crystal, symmetry, method, result
orthorhombic GaCoNi, Amm2, ML-r²SCAN+rVV10, magnetisation 0.41 T
AcLa3Gd4H8O8, I-42d, ML-r2SCAN meta-GGA, cohesive energy 5.4 eV/atom
monoclinic RbBiP4O12, P21, ML-r2SCAN meta-GGA, estimated least direct gap slope with log volume -2.9 eV
rhombohedral ordered ScMg1.5Zn1.5, R3m, ML-r2SCAN meta-GGA, unscreened plasma energy of free electrons 4.7 eV